Machine-learning estimates, not calculations

When P63/m Nb3Se4(11-20) on P4/nmm HfSiS(001) is calculated with surrogate r2SCAN+rVV10, the ideal work of separation is 0.5 J m⁻².

When Fm-3m CoSi2(110) on I-42d ZnGeP2(110) is calculated with surrogate r2SCAN+rVV10 (remark: this method failed a lab check: work of separation), the ideal work of separation is 2.2 J m⁻².

When the NbRu(110)/SrMg2As2(10-11) interface is calculated with surrogate r2SCAN+rVV10 (remark: this method failed a lab check: work of separation), the ideal work of separation is 1.7 J m⁻².

We ran surrogate r2SCAN+rVV10 on the W2C(010)/Cu3Al(100) interface and found that its ideal work of separation is 4 J m⁻².

We ran surrogate r2SCAN+rVV10 on the Ag(110)/KSmS2(0001) interface (remark: this method failed a lab check: work of separation) and found that its ideal work of separation is 0.3 J m⁻².

When the CoAl(110)/MoSi2(101) interface is calculated with surrogate r2SCAN+rVV10 (remark: this method has passed no lab check, and failed one on pairs that react), the ideal work of separation is 4.2 J m⁻².

We ran surrogate r2SCAN+rVV10 on the Cu2SnTe3(101)/La2GeI2(0001) interface (remark: this method failed a lab check: work of separation) and found that its ideal work of separation is 0.3 J m⁻².

We ran surrogate r2SCAN+rVV10 on the TiGa3(112)/VRh3(100) interface and found that its ideal work of separation is 4.6 J m⁻².

When P4/mmm BaNb4O6(001) on Fm-3m LiI(110) is calculated with surrogate r2SCAN+rVV10 (remark: this method failed a lab check: work of separation), the ideal work of separation is 0.4 J m⁻².

We ran surrogate r2SCAN+rVV10 on the Al(111)/Ca3BiN(110) interface (remark: this method failed a lab check: work of separation) and found that its ideal work of separation is 0.9 J m⁻².

We ran surrogate r2SCAN+rVV10 on the GaSb(100)/NdOCl(001) interface and found that its ideal work of separation is 0.2 J m⁻².

We ran surrogate r2SCAN+rVV10 on the AgCuS(010)/GaAs(100) interface and found that its ideal work of separation is 1.3 J m⁻².

When Pm-3m TiIr3(110) on Pnma TiB(001) is calculated with surrogate r2SCAN+rVV10, the ideal work of separation is 5.4 J m⁻².

We ran surrogate r2SCAN+rVV10 on the TiAl(001)/IrGe4(10-11) interface and found that its ideal work of separation is 3.8 J m⁻².

We ran surrogate r2SCAN+rVV10 on Fm-3m TbTe(100) on Fm-3m Ir(100) and found that its ideal work of separation is 3.2 J m⁻².

When the CoSi(110)/PrCd(110) interface is calculated with surrogate r2SCAN+rVV10, the ideal work of separation is 2.6 J m⁻².

When the CdAs2(100)/CaGa2As2(10-14) interface is calculated with surrogate r2SCAN+rVV10, the ideal work of separation is 0.8 J m⁻².

When the YCu5(10-10)/ScSi(001) interface is calculated with surrogate r2SCAN+rVV10, the ideal work of separation is 2.6 J m⁻².

We ran surrogate r2SCAN+rVV10 on P6/mmm VB2(10-12) on P63mc InN(11-20) (remark: this method failed a lab check: work of separation) and found that its ideal work of separation is 3.4 J m⁻².

We ran surrogate r2SCAN+rVV10 on the PtSe2(0001)/NdGa2(10-11) interface and found that its ideal work of separation is 1.2 J m⁻².

When the TiO2(101) (I4_1/amd)/MgGeN2(010) interface is calculated with surrogate r2SCAN+rVV10, the ideal work of separation is 1.2 J m⁻².

We ran surrogate r2SCAN+rVV10 on the TaGe2(0001)/TiSi2(001) (Fddd) interface and found that its ideal work of separation is 4.4 J m⁻².

We ran surrogate r2SCAN+rVV10 on F-43m BN(110) on C2/m AlNbO4(001) and found that its ideal work of separation is 0.7 J m⁻².

When the InTe(110)/MgF2(110) interface is calculated with surrogate r2SCAN+rVV10 (remark: this method failed a lab check: work of separation), the ideal work of separation is 0.4 J m⁻².